Machine-learning estimates, not calculations

Q: What does surrogate r2SCAN+rVV10 give for orthorhombic SrHfO3(001) deposited on cubic GeTe(110)?
A: The work of separation is 1.11 J/m².

Q: What does surrogate r2SCAN+rVV10 give for cubic Si(100) deposited on monoclinic LaTaO4(100)?
A: The work of separation is 1.02 J/m².

Q: What does surrogate r2SCAN+rVV10 give for F-43m CdTe(111)A on P63mc PbI2(0001)?
A: The work of separation is 0.23 J/m².

Task: estimate the surrogate r2SCAN+rVV10 result for the Pb(001)–YOF(0001) interface (remark: this method failed a lab check: a work of adhesion's change between two substrates).
Answer: work of separation 0.32 J/m²

Q: What does surrogate r2SCAN+rVV10 give for tetragonal Nb5Ge3(110) deposited on orthorhombic P2O5(100) (remark: this method failed a lab check: work of separation)?
A: The work of separation is 0.87 J/m².

Task: estimate the surrogate r2SCAN+rVV10 result for L21 Co2MnAl(111) deposited on tetragonal Sr4As2O(110) (remark: this method failed a lab check: work of separation).
Answer: work of separation 1.36 J/m²

Task: estimate the surrogate r2SCAN+rVV10 result for Pnma Pd3B(001) on Fm-3m TiC(100).
Answer: work of separation 2.41 J/m²

Q: What does surrogate r2SCAN+rVV10 give for R-3m PdCoO2(0001) on P212121 GeF2(101) (remark: this method failed a lab check: work of separation)?
A: The work of separation is 1.92 J/m².